Estimated by a model fitted to DFT

m-zirconia, pair made of a scandium substitutional on zirconium and iron in an interstitial position; ML-estimated HSE06 (remark: shallow levels aren't counted); trap level E$_{t}$ − E$_{v}$ (+3/+2) 0.22 eV
hexagonal GaN (gallium nitride) [P6$_{3}$mc, no. 186], $\mathrm{Ru_{i}}$ diffusion, wurtzite, net charge 0; ML-r2SCAN; migration barrier 1.28 eV
alpha-quartz SiO2 [P3221], Li on Si's site next to interstitial Cu; ML-HSE06; pairing energy (energy cost of separating the pair) for $\mathrm{Li_{Si}}$[-3] + $\mathrm{Cu_{i}}$[+1] -> ($\mathrm{Li_{Si}}$-$\mathrm{Cu_{i}}$)[-2] 3.71 eV
orthorhombic Si$_{2}$N$_{2}$O (disilicon dinitride oxide) [Cmc2$_{1}$, no. 36], pair made of a carbon substitutional on nitrogen and a potassium substitutional on silicon; surrogate HSE06 (remark: shallow levels aren't counted); trap level E$_{t}$ − E$_{v}$ (0/-1) 1.89 eV
ZnSe [F-43m], F migration by the vacancy mechanism, zinc-blende, on Se's site, paired with a vacancy of Se, charge +1; surrogate r2SCAN; migration barrier 2.23 eV
monoclinic HfO2 [P21/c], B on Hf's site next to Lu on Hf's site; estimated HSE06; pairing energy (energy cost of separating the pair) for $\mathrm{B_{Hf}}$[+1] + $\mathrm{Lu_{Hf}}$[-1] -> ($\mathrm{B_{Hf}}$-$\mathrm{Lu_{Hf}}$)[0] 1.26 eV
cubic GaP (gallium phosphide) [F$\bar{4}$3m, no. 216], $\mathrm{Hf_{i}}$ diffusion, zinc-blende, doubly positive; ML-estimated r2SCAN; migration barrier 1.68 eV
Al2O3 [C2/m], Hf migration by the interstitial mechanism, θ-phase, charge 0; ML-predicted HSE06; migration barrier 1.35 eV
C [Fd-3m], Ti on C's site next to interstitial Li; ML-HSE06; pairing energy (energy cost of separating the pair) for $\mathrm{Ti_{C}}$[0] + $\mathrm{Li_{i}}$[0] -> ($\mathrm{Ti_{C}}$-$\mathrm{Li_{i}}$)[0] 2.21 eV
hexagonal La2O3 [P-3m1], C on La's site next to a vacancy of O; ML-HSE06; pairing energy (energy cost of separating the pair) for $\mathrm{C_{La}}$[-3] + $\mathrm{Vac_{O}}$[+1] -> ($\mathrm{C_{La}}$-$\mathrm{Vac_{O}}$)[-2] 1.69 eV
α-quartz germanium dioxide [P3$_{1}$21, no. 152], pair made of a gallium substitutional on oxygen and hydrogen in an interstitial position; surrogate HSE06; pairing energy (energy cost of separating the pair) for $\mathrm{Ga_{O}}$[-1] + $\mathrm{H_{i}}$[+1] -> ($\mathrm{Ga_{O}}$-$\mathrm{H_{i}}$)[0] 2.04 eV
w-aluminum nitride, pair made of a cadmium substitutional on aluminum and a zirconium substitutional on aluminum; ML-predicted HSE06; pairing energy (energy cost of separating the pair) for $\mathrm{Cd_{Al}}$[-1] + $\mathrm{Zr_{Al}}$[0] -> ($\mathrm{Cd_{Al}}$-$\mathrm{Zr_{Al}}$)[-1] 0.2 eV
zincblende gallium antimonide, pair made of an aluminum substitutional on gallium and a phosphorus substitutional on gallium; ML-HSE06; pairing energy (energy cost of separating the pair) for Fermi energy at mid-gap 0.03 eV
rhombohedral lanthanum aluminate, pair made of a manganese substitutional on lanthanum and copper in an interstitial position; ML-HSE06; pairing energy (energy cost of separating the pair) for $\mathrm{Mn_{La}}$[-2] + $\mathrm{Cu_{i}}$[+1] -> ($\mathrm{Mn_{La}}$-$\mathrm{Cu_{i}}$)[-1] 1.79 eV
diamond-cubic germanium [Fd$\bar{3}$m, no. 227], pair made of substitutional arsenic and substitutional tellurium; surrogate HSE06 (remark: shallow levels aren't counted); trap depth E$_{c}$ − E$_{t}$ (+3/+2) 0.61 eV
2H-tungsten disulfide [P6$_{3}$/mmc, no. 194], pair made of carbon in an interstitial position and copper in an interstitial position; ML-predicted HSE06; pairing energy (energy cost of separating the pair) for $\mathrm{C_{i}}$[-1] + $\mathrm{Cu_{i}}$[0] -> ($\mathrm{C_{i}}$-$\mathrm{Cu_{i}}$)[-1] 1.92 eV
zincite (zinc oxide), pair made of a carbon substitutional on oxygen and a silicon substitutional on zinc; estimated HSE06; pairing energy (energy cost of separating the pair) for $\mathrm{C_{O}}$[-1] + $\mathrm{Si_{Zn}}$[+2] + e⁻ -> ($\mathrm{C_{O}}$-$\mathrm{Si_{Zn}}$)[0] 1.73 eV
diamond cubic silicon [Fd$\bar{3}$m, no. 227], pair made of substitutional nitrogen and chromium in an interstitial position; ML-predicted HSE06; pairing energy (energy cost of separating the pair) for Fermi energy at mid-gap 1.53 eV
c-boron arsenide, pair made of a titanium substitutional on boron and an arsenic vacancy defect; ML-predicted HSE06; pairing energy (energy cost of separating the pair) for $\mathrm{Ti_{B}}$[0] + $\mathrm{Vac_{As}}$[-1] -> ($\mathrm{Ti_{B}}$-$\mathrm{Vac_{As}}$)[-1] 2.52 eV
tetragonal SrTiO3 [I4/mcm], interstitial F next to interstitial K; ML-estimated HSE06; pairing energy (energy cost of separating the pair) for neutral pair from neutral constituents 2.93 eV
HfZrO4 [Pc], Fe on Zr's site next to Sr on Hf's site, an ordered alloy; surrogate HSE06 (remark: shallow levels aren't counted); trap level E$_{t}$ − E$_{v}$ (0/-1) 1.15 eV
4H-silicon carbide, pair made of a gallium substitutional on silicon and a vanadium substitutional on silicon; ML-HSE06 (remark: shallow levels aren't counted); trap level E$_{t}$ − E$_{v}$ (-1/-2) 2.56 eV
bixbyite In2O3 [Ia-3], Si on O's site next to a vacancy of O; surrogate HSE06 (remark: shallow levels aren't counted); trap depth E$_{c}$ − E$_{t}$ (+8/+6) 1.82 eV
cubic scandium oxide [Ia$\bar{3}$, no. 206], pair made of a magnesium substitutional on scandium and a niobium substitutional on scandium; estimated HSE06 (remark: shallow levels aren't counted); trap depth E$_{c}$ − E$_{t}$ (+1/0) 1.67 eV